According to ML-r2SCAN, SrPdPtSi<sub>2</sub> [#119] has a reflectance (550 nm) of 52 %.

According to ML-r²SCAN+rVV10, against HSE06's band edges, K vacancy in K3OCl [Pm-3m] has a defect's deepest level, from the nearer band edge of 0.8 eV.

According to ML-r2SCAN, V<sub>6</sub>GeP [#200] has a resistivity times mean free path of 12 ×10⁻¹⁶ Ω m².

At the ML-HSE06 level, RaAl<sub>2</sub>Ag<sub>2</sub>O<sub>8</sub> [#147] shows a predicted least direct gap with spin-orbit coupling of 2.9 eV.